Machine-learning estimates, not calculations

zinc-blende AlAs (F-43m), Be on Al's site next to La on Al's site
functional: ML-estimated HSE06
E_B (neutral): 0.31 eV

hafnon, HfSiO4, Al substituting for Hf with Sr substituting for Hf as its nearest neighbour
functional: estimated HSE06
binding energy for all-neutral constituents: 1.16 eV

beta-Ga2O3 (C2/m), complex of As on the O site and a Ca atom occupying a Ga site
functional: estimated HSE06
binding energy (positive if they attract) (As_O(+2) + Ca_Ga(-1) → As_O–Ca_Ga(+1)): 1.18 eV

monoclinic HfO2, K_Hf-Ti_Hf complex
functional: ML-HSE06
binding energy, neutral complex from neutral partners: 0.96 eV

wurtzite GaN, nearest-neighbor pair of a Cl_i interstitial and F on the N site
functional: ML-predicted HSE06
charge-neutral pair binding energy: 2.29 eV

wurtzite BeO (P63mc), arsenic atom occupying a beryllium site next to substitutional tellurium on the oxygen sublattice
functional: surrogate HSE06
binding energy, neutral complex from neutral partners: 1.55 eV

HfZrO4 (Pc), F on O's site next to Si on Hf's site, an ordered alloy
functional: ML-predicted HSE06
E_B (neutral): 0.8 eV

α-Al2O3, Fe_Al substitution paired with P in place of one Al atom
functional: estimated HSE06
defect-pair binding energy for Fe_Al(-1) + P_Al(-4) → Fe_Al–P_Al(-5): -0.27 eV

litharge-type SnO, complex of As in place of one Sn atom and interstitial Co
functional: ML-HSE06
binding energy (positive if they attract) (As_Sn(-1) + Co_i(+1) → As_Sn–Co_i(0)): 0.82 eV

Si-I, nearest-neighbor pair of a tungsten atom occupying a silicon site and substitutional indium on the silicon sublattice
functional: surrogate HSE06
defect-pair binding energy for In_Si(-1) + W_Si(+1) → In_Si–W_Si(0): 0.97 eV

α-quartz SiO2, Ga on O's site next to Zr on Si's site
functional: surrogate HSE06
binding energy (positive if they attract) (Ga_O(+3) + Zr_Si(0) → Ga_O–Zr_Si(+3)): 1.96 eV

4H-carborundum, vanadium at the silicon position next to bismuth at the carbon position
functional: ML-predicted HSE06
binding energy (positive if they attract) (Fermi level at mid-gap): 1.06 eV

wurtzite ZnO (P63mc), Ba on Zn's site next to interstitial Zn
functional: ML-predicted HSE06
binding energy (positive if they attract) (Ba_Zn(0) + Zn_i(+2) → Ba_Zn–Zn_i(+2)): 0.39 eV

wurtzite AlN, Ca-on-Al substitution as a nearest neighbour of the N interstitial
functional: ML-HSE06
binding energy of the 0 complex: 1.05 eV

orthorhombic Si2N2O, H_i defect in the first coordination shell of a single Na atom replacing Si
functional: ML-estimated HSE06
binding energy (attraction positive) for Na_Si(-2) + H_i(+1) → Na_Si–H_i(-1): 3.16 eV

bulk 2H-MoS2, complex of indium in place of one molybdenum atom and titanium in place of one molybdenum atom
functional: ML-HSE06
binding energy with pair and constituents neutral: 0.13 eV

BN (F-43m), Mn at an interstitial site next to the Co_i defect
functional: ML-predicted HSE06
charge-conserving binding energy for Co_i(+1) + Mn_i(+2) → Co_i–Mn_i(+3): -0.88 eV

monoclinic ZrO2, single O vacancy immediately neighbouring a single Cr interstitial
functional: ML-HSE06
energy lowering upon pairing, v_O(+2) + Cr_i(+2) → v_O–Cr_i(+4): -0.23 eV

β-Si3N4, nearest-neighbor pair of Sr substituting for Si and a Se_N substitution
functional: ML-HSE06
energy released by the reaction Se_N(+1) + Sr_Si(-2) → Se_N–Sr_Si(-1): 1.74 eV

zinc-blende GaAs (F-43m), N interstitial in the first coordination shell of one Ti atom in place of a host Ga atom
functional: ML-HSE06
charge-neutral pair binding energy: 1.03 eV

zinc-blende ZnTe, nearest-neighbor pair of substitutional Ta on the Zn sublattice and substitutional Ga on the Te sublattice
functional: ML-predicted HSE06
energy gain upon Ga_Te(-1) + Ta_Zn(0) → Ga_Te–Ta_Zn(-1): 0.51 eV

zinc-blende ZnS (F-43m), Si occupying one Zn site next to a single H interstitial
functional: surrogate HSE06
binding energy for Si_Zn(+2) + H_i(+1) → Si_Zn–H_i(+3): -0.77 eV

hexagonal La2O3, complex of S in place of one O atom and a Be_i interstitial
functional: ML-estimated HSE06
energy released by the reaction S_O(+6) + Be_i(+2) → S_O–Be_i(+8): -1.41 eV

diamond, Mg on C's site next to interstitial Mn
functional: ML-estimated HSE06
binding energy of the neutral pair: 6.69 eV